{"formula": "AgCdVO4", "sg": "Pnma", "xc": "ML-r2SCAN", "K_0 [GPa]": 98}
{"formula": "Nb₃Pb in contact with BeTe(001)", "xc": "ML-r2SCAN", "energy per unit interface area [J/m2]": 0.69}
{"formula": "(110)-oriented GaMg₂SbN₄ surface", "sg": "I4̄, no. 82", "xc": "ML-r2SCAN", "ionization potential (IP) [eV]": 5.20}
{"formula": "(110)-oriented RhLaGeSi surface", "sg": "P2₁/m, no. 11", "xc": "ML-r2SCAN", "surface energy per unit area [J/m2]": 1.21}
{"formula": "NbAl₃O₆", "sg": "R3̄m, no. 166", "xc": "ML-r2SCAN", "estimated bandgap energy [eV]": 1.11}
{"formula": "amorphous SiO2/HfO2 with an oxide layer of 75% In and 25% Al", "xc": "ML-r2SCAN", "remark": "a learned potential made the glass; this method failed a lab check; the HfO2 is largely crystalline", "V_t shift [V]": -0.096}
{"formula": "C16H16Br2N4O6", "sg": "P-1", "xc": "ML-r²SCAN+rVV10", "hole eff. mass [m_e]": 7.7}
{"formula": "Hf2U2AlIn2Ag2", "sg": "P63/mmc", "case": "Ag and In on each other's sites, charge: 0", "xc": "ML-r2SCAN", "total energy change on exchanging the positions of two nearby atoms [eV]": 0.29}
{"formula": "strontium gallium tantalate (Sr₂GaTaO₆)", "sg": "I4/m, no. 87", "case": "W_{Ta} defect", "xc": "ML-HSE06", "remark": "further charges may be stable", "acceptor ionization energy (0/1-) [eV]": 4.35}
{"formula": "CuPd(110) on K-ended cubic perovskite-structured KMgF₃(001)", "xc": "ML-r²SCAN+rVV10 with HSE06 band edges", "n-SBH [eV]": 5.57}
{"formula": "GdK₃O₃", "sg": "I4̄3m, no. 217", "case": "v_{O} defect", "xc": "ML-DD-RSH-CAM", "remark": "further charges may be stable", "(1+/0) CTL above the VBM [eV]": 4.61}
{"formula": "ScTi on amorphous SiO2", "xc": "ML-r2SCAN", "remark": "a learned potential made the glass; this method failed a lab check", "effective work function of the metal on the dielectric [eV]": 3.33}
{"formula": "(131)-oriented Ir₄RhY₂B₄ surface", "sg": "Fmmm, no. 69", "xc": "ML-r2SCAN", "surface energy per unit area [J/m2]": 2.09}
{"formula": "BaGeP₂", "sg": "P4₁2₁2, no. 92", "case": "As_{P} defect, optimal growth conditions for forming the defect", "xc": "ML-r²SCAN with HSE06 band edges", "remark": "further charges may be stable", "ΔH_f (E_F = E_VBM + E_g/2) [eV]": 0.12}
{"formula": "VAg₃Se₄", "sg": "Pmn2₁, no. 31", "xc": "ML-r²SCANh", "E_form [eV/atom]": -0.40}
{"formula": "Ga3AlN4", "sg": "Cm", "xc": "ML-r2SCAN", "static relative permittivity": 9.4}